To the reader: each result here is what a machine-learned model estimates the named functional would give, not a calculation or measurement. Some random noise has been added.

In the ML-predicted HSE06 description of a complex of a substitutional Ti atom and a substitutional Mg atom in diamond cubic elemental silicon (Fd-3m, No. 227), the binding energy (positive if they attract) (between neutral defects) is 1.56 eV.
For O-site As paired with Cr in an interstitial position in cubic scandium oxide, we find the ML-predicted HSE06 binding energy (positive if they attract) (between neutral defects) to be 3.6 eV.
The value we adopt for the ML-predicted r2SCAN segregation energy (negative when the best interface site is more stable than a site inside the semiconductor) of an interface between Au3Zn (relaxed from COD 1510522) and Si (111) containing an extra B atom between lattice sites (remark: an idealized interface) is -2.49 eV.
The ML-predicted r2SCAN functional places the segregation energy (minimum dopant energy over interface sites minus its energy within the semiconductor) for one Cl atom in an interstitial position where Lu3Si5 meets Ge (110) (remark: an idealized interface) at -4.1 eV.
In this work, the interstitial trapping energy (energy before capture minus energy after, neutral charge states throughout) for an extra Ru atom between lattice sites held at a single S2V defect in diamond-cubic Ge (Fd-3m) at the ML-predicted HSE06 level is 2.82 eV.
The ML-predicted HSE06 binding energy (positive if they attract) (between neutral defects) for the (V_O + Na_Si) complex in alpha-quartz SiO2 (No. 154) is 7.5 eV.
Turning to the Ru (0001)/lithium niobate-structured LiTaO3 (10-10) stack with C impurities at 4.3e14 cm⁻² between the layers (remark: not checked against measurements), the ML-predicted r2SCAN work of separation after relaxation amounts to 0.4 J m⁻².
Method: ML-predicted r2SCAN; property: relaxed interfacial work of separation; structure: TiN (001) on Mo-ended A15-structured Mo3Si (110) with Cl at 0.17 monolayer coverage trapped beneath the film (remark: not checked against measurements); value: 0.1 J m⁻².
Entry for an interface holding 6.9e14 atoms/cm² of F between Sb (0001) and ZrO2-ended cubic perovskite-structured BaZrO3 (001) (remark: this method failed a lab check: a work of adhesion's change between two substrates): ML-predicted r2SCAN+rVV10 relaxed work of separation (impurity left on the energetically preferred surface) = about 1.04 J m⁻².
Entry for La on Ge's site next to S on Ge's site in diamond-cubic Ge (Fd-3m): ML-predicted HSE06 E_bind (neutral defects, positive if bound) = about 2.9 eV.
Property: relaxed film-substrate work of separation; system: Pt (111)/B-ended aluminium diboride-structured TiB2 (0001) with 0.33 ML of B between film and substrate (remark: not checked against measurements); ML-predicted r2SCAN value: about 2.5 J m⁻².
Q: What is the ML-predicted HSE06 binding energy (positive if they attract) (between neutral defects) for a complex of As-site Cl and Zr at an interstitial site (Cl_As–Zr_i) in CuAu-I ordered InGaAs2 (an ordered alloy)? A: 0.52 eV.
